Learned estimates of DFT results for real and hypothetical materials (not calculations)

With ML-r²SCAN, we obtain for Sr5Pu2TaCo3O19 (space group P63/m) (300 K) an isotopically pure lattice thermal conductivity of 1.76 W/(m K).
Calculations on KPO3 (space group Fd-3m) (300 K) with ML-r²SCAN yield an isotopically pure lattice thermal conductivity of 1.83 W/(m K).
Calculations on Zn2Si5N8 (space group Cc) with ML-r²SCAN yield a mean lattice thermal conductivity with one isotope of each element at 300 K by the Boltzmann equation in r2SCAN of 26.3 W/(m K).
With ML-r2SCAN+rVV10, we obtain for NaSe2 (space group I-42d) (temperature: 300) a mean lattice thermal conductivity with one isotope of each element at 300 K by the Boltzmann equation in r2SCAN of 0.46 W/(m K).
Calculations on Tl3PbAl7S13 (space group R3c) (300 K) with ML-r²SCAN yield an isotopically pure lattice thermal conductivity of 0.44 W/(m K).
With ML-r2SCAN+rVV10, we obtain for Ag2ZnSiSe4 (space group Pc) a mean lattice thermal conductivity with one isotope of each element at 300 K by the Boltzmann equation in r2SCAN of 0.46 W/(m K).
With ML-r²SCAN, we obtain for Li2GeS3 (space group Cc) (300 K) an isotopically pure lattice thermal conductivity of 5.1 W/(m K).
With ML-r2SCAN+rVV10, we obtain for Ca5VTcP8 (space group P222) a mean lattice thermal conductivity with one isotope of each element at 300 K by the Boltzmann equation in r2SCAN of 2.96 W/(m K).
Calculations on C3HClS3 (space group Fmmm) with ML-r2SCAN+rVV10 yield a mean lattice thermal conductivity with one isotope of each element at 300 K by the Boltzmann equation in r2SCAN of 1.62 W/(m K).
With ML-r2SCAN+rVV10, we obtain for BaSr2AlBi2Sb (space group Cc) (300 K) an isotopically pure lattice thermal conductivity of 0.95 W/(m K).
Calculations on AlZnGaAg2PbS7 (space group P-1) (temperature: 300) with ML-r2SCAN+rVV10 yield a mean lattice thermal conductivity with one isotope of each element at 300 K by the Boltzmann equation in r2SCAN of 0.85 W/(m K).
Calculations on RbGe6BiRuO16 (space group P21/m) (temperature: 300) with ML-r²SCAN yield a mean lattice thermal conductivity with one isotope of each element at 300 K by the Boltzmann equation in r2SCAN of 2.49 W/(m K).